Surrogate-model predictions

With ML-predicted r2SCAN+rVV10, we obtain for hexagonal Nb₂GaC(101̄0)/cubic RbCaF₃(110) (remark: this method failed a lab check: work of separation) a work per unit area to separate the interface into two free surfaces of 0.64 J/m2.
Calculations on 413 MAX phase AlTi₄N₃(0001)/hexagonal Pt₂Si₃(0001) with ML-predicted r2SCAN+rVV10 yield a work per unit area to separate the interface into two free surfaces of 4.48 J/m2.
With ML-predicted r2SCAN+rVV10, we obtain for fcc Ag(100)/cubic Cu₃TaSe₄(100) (remark: this method failed a lab check: work of separation) a work per unit area to separate the interface into two free surfaces of 1.01 J/m2.
With ML-predicted r2SCAN+rVV10, we obtain for trigonal V₆C₅(0001)/C15 YRh₂(111) a work per unit area to separate the interface into two free surfaces of 4.25 J/m2.
With ML-predicted r2SCAN+rVV10, we obtain for the Cu₃Au(111)–B-terminated aluminium diboride-structured ZrB₂(0001) interface (remark: this method has passed no lab check, and failed one on pairs that react) a reversible work per unit area to separate the interface into two free surfaces of 3.55 J/m2.
Calculations on orthorhombic Pd₃B(110)/orthorhombic AuSn₄(010) with ML-predicted r2SCAN+rVV10 yield a work per unit area to separate the interface into two free surfaces of 2.11 J/m2.
Calculations on orthorhombic CsCuO(100)/trirutile MgTa₂O₆(101) with ML-predicted r2SCAN+rVV10 yield a work per unit area to separate the interface into two free surfaces of 1.08 J/m2.
With ML-predicted r2SCAN+rVV10, we obtain for Sb(0001) on GaN(10−10) (wurtzite structure) (remark: this method failed its lab check) a reversible work per unit area to separate the interface into two free surfaces of 0.58 J/m2.